Estimated by a model fitted to DFT

We ran estimated r²SCAN on Co diffusing interstitially in cubic silicon carbide (SiC) (F-43m) (3C, neutral) and found that its migration barrier is 1.81 eV.